These notes report only estimates from a machine-learned model of what the named methods would give, not calculations or measurements. Some random noise has been added.

Here the segregation energy (final minus initial energy as the dopant leaves the semiconductor interior for the best interface site) for an extra S atom between lattice sites at the W/Si(111) interface (remark: an idealized interface) is given by ML-estimated r2SCAN as -1.9 eV.
ML-estimated r2SCAN puts the interfacial dopant segregation energy for Hf at an interstitial site sitting between the LaIr2 film and the Si(110) surface (remark: an idealized interface) at about -2.1 eV.
With the ML-estimated r2SCAN functional, the solute segregation energy (energy with the dopant at its preferred interface site less that with it in the semiconductor) for an interstitial H atom in the interfacial region of PdCoO2/Si(111) (remark: an idealized interface) works out to -1.1 eV.
In the ML-estimated r2SCAN description of an extra Na atom between lattice sites at the interface of Y2Au on Si(100) (remark: an idealized interface), the minimum segregation energy (interface minus semiconductor interior, at the most favourable site) is -1.16 eV.
With the ML-estimated r2SCAN functional, the interfacial segregation energy (energy at the preferred interface site, taking the semiconductor interior as zero) for Si substituting for Ge at the buried interface of Lu5Si3-covered Ge(100) (remark: an idealized interface) works out to -0.40 eV.
Our ML-estimated r2SCAN estimate of the segregation energy (dopant energy at the best interface site minus that inside the semiconductor) for Co at an interstitial site at the interface of NbCo2Ga on Si(100) (remark: an idealized interface) is -2.4 eV.
The value we adopt for the ML-estimated r2SCAN interfacial segregation energy (energy at the preferred interface site, taking the semiconductor interior as zero) of Bi on a host lattice site at the interface that Ge(100) forms with TiZrO4 (remark: an idealized interface; a learned potential made the glass) is about -0.3 eV.
ML-estimated r2SCAN best-site segregation energy (interface minus semiconductor interior) for one Zn atom in place of a host Si atom located at the Si(110)/IrSi (MnP type) boundary (remark: an idealized interface): -1.1 eV.
As for the YRh5 (relaxed from COD 1523668)/Ge(111) interface with an extra Li atom between lattice sites (remark: an idealized interface), the interface segregation energy with ML-estimated r2SCAN comes out at -0.41 eV.
In this work, the interface segregation energy (referenced to the dopant inside the semiconductor, negative if the best interface site attracts it) for Lu3Si5 on Ge(110) with Cl at an interstitial site at the interface (remark: an idealized interface) at the ML-estimated r2SCAN level is -4.2 eV.
Here the energy of segregation (dopant at the optimal interface site minus dopant in the semiconductor) for Ga on a host lattice site at the Yb3Ge5/Si(111) interface (remark: an idealized interface) is given by ML-estimated r2SCAN as -0.8 eV.
The ML-estimated r2SCAN data give the best-site segregation energy for substitutional In sitting between the La2O3 film and the Si(100) surface (remark: an idealized interface; a learned potential made the glass) as -0.8 eV.
For the minimum segregation energy (interface minus semiconductor interior, at the most favourable site) of an interstitial Fe atom at an interface site in the Yb3Ge5/Ge(111) stack (remark: an idealized interface), ML-estimated r2SCAN yields -2.0 eV.
For reference, the ML-estimated r2SCAN segregation energy (best interface site versus semiconductor bulk, negative values favour pile-up) for one Pd atom in an interstitial position placed at the Pt (fcc)-on-Si(111) interface (remark: an idealized interface) is -2.82 eV.
ML-estimated r2SCAN energy of segregation (dopant at the optimal interface site minus dopant in the semiconductor) for the P_Ge substitutional defect at the junction of YSi (CrB type) and Ge(100) (remark: an idealized interface): -1.84 eV.
